Machine-learning estimates, not calculations

We ran estimated HSE06 on the Mg_Hf-Nb_Hf complex in polar orthorhombic HfO2 [Pca21] and found that its binding energy for Mg_Hf(+1) + Nb_Hf(+1) → Mg_Hf–Nb_Hf(+2) is 0.29 eV. When an extra N atom between lattice sites and an interstitial Be atom on neighbouring sites in 4H-SiC [P63mc] is calculated with surrogate HSE06, the energy released by the reaction Be_i(+2) + N_i(-1) → Be_i–N_i(+1) is 3.35 eV.